compound  symmetry  system  theory  remark  result
amorphous Fe<sub>0.73</sub>Nb<sub>0.14</sub>B<sub>0.13</sub>  -  -  ML-r2SCAN  a learned potential made the glass  density 7.70 g/cc
Pt3Hg2Se  I4/mmm  Hg migration by the interstitial mechanism, charge: 2, path: the easiest  ML-r2SCAN+rVV10 on a learned potential's paths  -  diffusion barrier 0.43 eV
single-layer WSSe (S side down)/TiS<sub>2</sub> interface  -  -  ML-r2SCAN+rVV10 with HSE06 band edges  this method failed a lab check  n-type barrier height 1.69 eV
dichromium nitride  P-31m  -  ML-r2SCAN  -  E<sub>f</sub> -0.41 eV per atom
Cu<sub>2</sub>MgO<sub>4</sub>  I4<sub>1</sub>/a  aluminum replacing magnesium  ML-r2SCAN with HSE06 band edges  further charges may be stable  (+/0) CTL above the VBM 2.06 eV
Al<sub>2</sub>O<sub>3</sub> covered by Bi<sub>3</sub>Co  -  -  ML-r2SCAN  a learned potential made the glass  unrelaxed W<sub>sep</sub> 0.17 J/m²
CuAl<sub>2</sub>/4H-SiC (0001) interface  -  -  ML-r2SCAN with HSE06 band edges  this method failed a lab check  n-type barrier height 1.45 eV
Mg<sub>2</sub>Cr<sub>3</sub>TiS<sub>8</sub>  R-3m  (10-17) slab  ML-r2SCAN+rVV10  -  ionization energy 5.10 eV
In<sub>12</sub>Ga<sub>8</sub>Sn<sub>3</sub>Ge<sub>2</sub>Se<sub>40</sub>  R3m  -  ML-r2SCAN+rVV10  -  E<sub>f</sub> -0.59 eV per atom
hafnium pyrophosphate  Pnnm  -  ML-r2SCAN  -  K<sub>0</sub> 97 GPa
iron monoaluminide  P-6m2  (10-12) slab  ML-r2SCAN  -  surface energy per unit area 1.86 J/m²
anti-ThCr2Si2-type Gd<sub>2</sub>BiO<sub>2</sub> (001) on orthorhombic BaCO<sub>3</sub> (101)  -  -  ML-r2SCAN+rVV10 with HSE06 band edges  this method failed a lab check; 4f levels left out  n-type barrier height 1.05 eV
amorphous Ge<sub>0.13</sub>Sb<sub>0.81</sub>Te<sub>0.06</sub>  -  -  ML-r2SCAN+rVV10  a learned potential made the glass  formation energy 0.13 eV per atom
LiSr<sub>2</sub>Mg<sub>2</sub>Ga<sub>5</sub>N<sub>8</sub>  P2/m  -  ML-HSE06  -  predicted band gap E<sub>g</sub> 2.79 eV
trigonal MgAl<sub>2</sub>C<sub>2</sub> (10-11) on trigonal SiO<sub>2</sub> (10-10)  -  -  ML-r2SCAN+rVV10 with HSE06 band edges  -  valence band step from SiO<sub>2</sub> to MgAl<sub>2</sub>C<sub>2</sub> 4.07 eV
BaAuH  P4/nmm  -  ML-r2SCAN  -  mean linear CTE at 300 K 21.1 ppm/°C